ML estimates for possibly hypothetical materials (not calculations):

- Ge2K3Te8TlZn2 in #16, temperature: 300: ML-r2SCAN mean lattice thermal conductivity with one isotope of each element at 300 K by the Boltzmann equation in r2SCAN 0.4 W/(m K)
- F7ScSn in #74, T = 300 K: ML-r2SCAN isotopically pure lattice thermal conductivity 1.8 W/(m K)
- Ga4SbAs3 in P-43m, at 300 K: ML-r2SCAN+rVV10 isotopically pure lattice thermal conductivity 31 W/(m K)
- Y20Te6Se9N10 in C2/m, at 300 K: ML-r2SCAN isotopically pure lattice thermal conductivity 3.1 W/(m K)
- MgP2N4 in I-4: ML-r2SCAN mean lattice thermal conductivity with one isotope of each element at 300 K by the Boltzmann equation in r2SCAN 33 W/(m K)
- Li3CaMg2P3 in P3m1: ML-r2SCAN+rVV10 mean lattice thermal conductivity with one isotope of each element at 300 K by the Boltzmann equation in r2SCAN 5 W/(m K)
- Ba5O4Te in #12, T = 300 K: ML-r2SCAN+rVV10 isotopically pure lattice thermal conductivity 1.4 W/(m K)
- InGaSn7Se14N16 in P63/mcm: ML-r2SCAN+rVV10 mean lattice thermal conductivity with one isotope of each element at 300 K by the Boltzmann equation in r2SCAN 5 W/(m K)
- In2N3Sc in #119, temperature: 300: ML-r2SCAN mean lattice thermal conductivity with one isotope of each element at 300 K by the Boltzmann equation in r2SCAN 59 W/(m K)
- In3N5W in #2, T = 300 K: ML-r2SCAN isotopically pure lattice thermal conductivity 6 W/(m K)
- CuO2Sn in #12: ML-r2SCAN mean lattice thermal conductivity with one isotope of each element at 300 K by the Boltzmann equation in r2SCAN 8 W/(m K)
- Bi3LuO13PbSi3 in #173, temperature: 300: ML-r2SCAN mean lattice thermal conductivity with one isotope of each element at 300 K by the Boltzmann equation in r2SCAN 1.0 W/(m K)